Cd₅Al₆O₁₄ in Cmc2₁ was studied in ML-r²SCAN, where its predicted VBM–CBM gap equals 2.5 eV.
Within ML-r²SCAN, samarium sesquitelluride (Sm₂Te₃) in Immm is found to have an electronic dielectric permittivity ε_el (r2SCAN meta-GGA) of 8.